Surrogate-model predictions

Au(111) (Fm-3m) deposited on IrSi(011) (Pnma) by surrogate r2SCAN+rVV10 → work of separation W_sep 2.49 J/m2
YPt2(110) (Fd-3m) deposited on NiGe(001) (Pnma) by surrogate r2SCAN+rVV10 → work of separation W_sep 2.91 J/m2
Ti(0001) on SrF2(110) (fluorite structure) by surrogate r2SCAN+rVV10 (remark: this method failed a lab check: a work of adhesion's change between two substrates) → work of separation W_sep 0.87 J/m2
La2SiO5(100) (P21/c) deposited on SrCl2(110) (Fm-3m) by surrogate r2SCAN+rVV10 → work of separation W_sep 0.72 J/m2
IrGe(011) (Pnma) deposited on Sr3P4(010) (Fdd2) by surrogate r2SCAN+rVV10 (remark: this method failed a lab check: work of separation) → work of separation W_sep 1.38 J/m2
P-3m1 PtS2(0001) on I4122 CdAs2(100) by surrogate r2SCAN+rVV10 → work of separation W_sep 0.55 J/m2
KNbO3(010) (Amm2) deposited on SrHfO3(001) (Pnma) by surrogate r2SCAN+rVV10 → work of separation W_sep 2.9 J/m2
Rh(001) on ScN(001) (rock salt structure) by surrogate r2SCAN+rVV10 (remark: this method failed its lab check) → work of separation W_sep 2.55 J/m2